| compound | space group | theory | elastic constant (C11) [GPa] |
|---|---|---|---|
| Ca$_3$Sc$_3$Pa$_2$Rh$_2$ | I4mm | ML-r2SCAN meta-GGA | 82 |
| B6H8Br2N2O2Zn | Pc | ML-r2SCAN+rVV10 | 60 |
| Ba8La4InPd6 | P63/mmc | ML-r2SCAN meta-GGA | 43 |
| MgIr3Ga2 | P-3m1 | ML-r2SCAN meta-GGA | 382 |
| Al$_5$Cu$_5$Ag$_{12}$ | Immm | ML-r2SCAN meta-GGA | 164 |
| Y2Zn3AgGe4 | Fmm2 | ML-r2SCAN meta-GGA | 127 |
| AgCoCrF$_6$ | P312 | ML-r2SCAN+U and HSE06 | 113 |
| ScCoZnAl | F$\bar{4}$3m | ML-r2SCAN meta-GGA | 162 |
| CdIn$_2$GeAs$_4$ | I$\bar{4}$2m | ML-r2SCAN+rVV10 | 89 |
| AlTe$_2$PIrAu$_2$ | F$\bar{4}$3m | ML-r2SCAN meta-GGA | 133 |
| Sr$_2$Au$_4$BiP$_3$ | P$\bar{4}$m2 | ML-r2SCAN meta-GGA | 104 |
| MnLa$_2$O$_2$S$_2$ | Cm | ML-r2SCAN meta-GGA | 140 |
| La$_4$CO$_2$S | P2/m | ML-r2SCAN+rVV10 | 177 |
| Ge2NiCu3 | R-3m | ML-r2SCAN meta-GGA | 202 |
| ordered LiSi$_{0.5}$Ge$_{0.5}$ | Imm2 | ML-r2SCAN meta-GGA | 116 |
| K$_3$GdSi$_8$Ni$_8$ | Pm | ML-r2SCAN meta-GGA | 144 |